Within ML-r2SCAN+rVV10, Al2In4Te9 (No. 11) is found to have a hole mass of 0.91 m_e. Within ML-r2SCAN+rVV10, Rb2CdSb4S8 (No. 2) is found to have a hole mass of 2.26 m_e. Within ML-r²SCAN, Ba7Pt(InO3)6 (R-3) is found to have a hole mass of 4.6 m_e. Within ML-r2SCAN+rVV10, N10H18P2Pb (C2/c) is found to have a hole mass of 2.70 m_e. NaAlSnP2 (No. 160) was studied in ML-r2SCAN+rVV10, where its hole mass equals 0.52 m_e. Sc(Se2O5)(SeO4) (Cc) was studied in ML-r²SCAN, where its hole mass equals 9.5 m_e. Within ML-r2SCAN+rVV10, YNpBr5 (No. 15) is found to have a hole mass of 4.6 m_e. Within ML-r2SCAN+rVV10, (C4H6O4)(CH4F2S)2 (No. 2) is found to have a hole mass of 11.0 m_e. Within ML-r2SCAN+rVV10, Cs2Rb2CaYbCl8 (No. 7) is found to have a hole mass of 45 m_e. Within ML-r²SCAN, KAlH5As3O12 (C2/m) is found to have a hole mass of 7.3 m_e. Within ML-r2SCAN+rVV10, ScAsSe4 (No. 2) is found to have a hole mass of 1.28 m_e. Er4In6Hg5Se15 (No. 156) was studied in ML-r2SCAN+rVV10, where its hole mass equals 0.79 m_e. Tl3YBi2Se6 (C2/m) was studied in ML-r2SCAN+rVV10, where its hole mass equals 0.33 m_e. Ag(NH3)2Cl2 (No. 63) was studied in ML-r2SCAN+rVV10, where its hole mass equals 1.66 m_e. Within ML-r²SCAN, Li2Tl2NiHgF12 (No. 1) is found to have a hole mass of 10.3 m_e. Within ML-r2SCAN+rVV10, BaSiAg2TeS11 (No. 2) is found to have a hole mass of 2.02 m_e. Within ML-r²SCAN, Ca2MoO5 (No. 5) is found to have a hole mass of 4.2 m_e. Within ML-r2SCAN+U, Zn8Fe2O11 (No. 3) is found to have a hole mass of 3.22 m_e. BaGa2O4 (barium gallate) (No. 14) was studied in ML-r²SCAN, where its hole mass equals 12.7 m_e. Within ML-r2SCAN+rVV10, YKSSe (No. 4) is found to have a hole mass of 0.82 m_e. Ba3OS2 (No. 164) was studied in ML-r2SCAN+rVV10, where its hole mass equals 1.29 m_e. EuBi3O4Cl4 (No. 25) was studied in ML-r2SCAN+rVV10, where its hole mass equals 1.88 m_e. ZrTaCo3Ge4O16 (No. 2) was studied in ML-r2SCAN+U, where its hole mass equals 15.2 m_e. Bi16MnSn15O56 (P-1) was studied in ML-r²SCAN, where its hole mass equals 5.4 m_e.